# Learned estimates of DFT results for possibly hypothetical materials (not simulated directly)

Co₉Ga₄Mn₅Sc₂ in Fm3̄m by ML-r²SCAN -> imaginary part of the interband dielectric function at 3 eV 19.6
LaUZn6 in P-6m2 by ML-r²SCAN -> imaginary part of the interband dielectric function at 3 eV 12.0
Fe8IrN2 in C2/m by ML-r²SCAN -> imaginary part of the interband dielectric function at 3 eV 15.3
CGe₄In₂S in P3̄m1 by ML-r²SCAN -> imaginary part of the interband dielectric function at 3 eV 13.9
In₃LaTe in I4mm by ML-r²SCAN -> imaginary part of the interband dielectric function at 3 eV 14.9
Al₉Mn₃Rh₁₃Ti₈W₂ in C2/m by ML-r²SCAN -> imaginary part of the interband dielectric function at 3 eV 22.9
Y3Rh7Pt2 in R-3m by ML-r²SCAN -> imaginary part of the interband dielectric function at 3 eV 14.9
CoIr in P4/mmm by ML-r²SCAN -> imaginary part of the interband dielectric function at 3 eV 18.7
La₄Si in I4/mmm by ML-r²SCAN -> imaginary part of the interband dielectric function at 3 eV 11.4
AuFInMo₂ in I4̄m2 by ML-r²SCAN -> imaginary part of the interband dielectric function at 3 eV 18.1
Cu₄NaSe₄ in I4/m by ML-r²SCAN -> imaginary part of the interband dielectric function at 3 eV 2.93
GaMgSc₄Zn₂ in R3̄m by ML-r²SCAN -> imaginary part of the interband dielectric function at 3 eV 11.6
NbPtMgZn in Pm by ML-r²SCAN -> imaginary part of the interband dielectric function at 3 eV 14.5
BiCd₅ in R32 by ML-r²SCAN -> imaginary part of the interband dielectric function at 3 eV 8.6
In₂Rh₂Ru₄Sc₁₃Sn₆ in Pmn2₁ by ML-r²SCAN -> imaginary part of the interband dielectric function at 3 eV 16.0
GaLaScZn in R3̄m by ML-r²SCAN -> imaginary part of the interband dielectric function at 3 eV 13.1